Estimates only: a machine-learned model predicted what each named method would give, and no value below is a calculation or measurement. Some random noise has been added.

In ML-predicted HSE06, the binding energy (neutral pair relative to its separate neutral parts, positive if bound) associated with La at a site normally held by Ge immediately neighbouring Hf substituting for Ge in germanium is about 2.1 eV.
The interface segregation energy (lowest-energy interface site minus semiconductor bulk site) that ML-predicted r2SCAN assigns to the Ta/Si(110) interface with Se on a host lattice site (remark: an idealized interface) is about -2.1 eV.
Next is S at a site normally held by O adjacent to a single Ni interstitial in Si2N2O (remark: all defects neutral), where ML-predicted HSE06 puts the defect-pair binding energy at about 0.3 eV.
With the ML-predicted r2SCAN+rVV10 functional, the impurity-modified work of separation for Ru(0001) bonded to LiTaO3(10-10) (lithium niobate structure) with O at a dose of 7.1e14 cm^-2 in between (remark: this method failed a lab check: a work of adhesion's change between two substrates) works out to 0.78 J/m2.
In this work, the interfacial segregation energy (energy at the preferred interface site, taking the semiconductor interior as zero) for a single C interstitial at the boundary between Ge(111) and a film of Zr5Ge3 (Mn5Si3 type) (remark: an idealized interface) at the ML-predicted r2SCAN level is -6.70 eV.
Turning to a complex of As on the F sublattice and one Nb atom in place of a host Ca atom at nearest-neighbour separation in fluorite CaF2, the ML-predicted HSE06 pair binding energy (neutral charge states, negative if unbound) amounts to about 6.2 eV.
The ML-predicted HSE06 value of the neutral-pair binding energy (positive when the pair is more stable than its separate neutral parts) for a pair of adjacent defects in InP comprising La occupying one In site and the Pt_i defect is 0.68 eV.
The ML-predicted HSE06 data give the trap binding energy (last interstitial only, all species neutral, positive if trapped) for the complex formed when interstitial W joins the vacancy-centred Bi3V cluster in Ge as 1.2 eV.
We consider Au(001) on SiO2(101) (α-cristobalite structure) with 12.2 atoms of H per square nanometre between them (remark: not checked against measurements), for which the ML-predicted r2SCAN film-substrate work of separation (including relaxation, with the impurity remaining on the surface where it is more stable) is about 0.0 J/m².
The table lists the ML-predicted r2SCAN+rVV10 relaxed interfacial work of separation for the Ni(111)/bixbyite-type Y2O3(110) interface after the addition of 1/2 ML of Mg (remark: this method failed a lab check: a work of adhesion's change between two substrates) as 1.54 J/m².
If you need the neutral complex binding energy for the first-neighbour pair formed by Zr at an interstitial site and Zn occupying one Ge site in SiGe, ordered as zinc blende (the real alloy is random), ML-predicted HSE06 gives 2.3 eV.
The ML-predicted r2SCAN dopant segregation energy for an interface between GdSi2 and Si(110) containing an extra Mo atom between lattice sites (remark: an idealized interface) is -2.7 eV.
If you need the pair binding energy (energy of the isolated neutral defects minus that of the neutral pair) for a complex of Ag at a site normally held by Sc and the Pd interstitial at nearest-neighbour separation in Sc2O3 (Ia-3), ML-predicted HSE06 gives 5.51 eV.
The ML-predicted r2SCAN best-site segregation energy (interface minus semiconductor interior) for a single P atom replacing Si at the interface of Si(001) with an overlayer of NiGa (remark: an idealized interface) is -0.4 eV.
System: a single Cu interstitial and substitutional La on the Ge site side by side in SiGe (remark: all defects neutral); functional: ML-predicted HSE06; pairwise binding energy: 2.6 eV.
For the Mg(0001)/ζ-Fe2N-type Mo2C(111) interface after the addition of B at an areal density of 4.1 nm^-2 (remark: not checked against measurements), the ML-predicted r2SCAN relaxed separation work is about 2.7 J/m2.
Entry for Ag(111) on MnP-type NiGe(111) with S impurities at 2.5e14 cm⁻² between them (remark: not checked against measurements): ML-predicted r2SCAN work of separation (relaxed, with the impurity staying on whichever surface gives the lower energy) = 0.9 J/m².
Density functional theory with ML-predicted r2SCAN puts the relaxed separation energy per unit area for the Rh(111)/MnP-type PtSi(011) stack with N at 12.9 atoms per nm² between the layers (remark: not checked against measurements) at 0.9 J/m2.
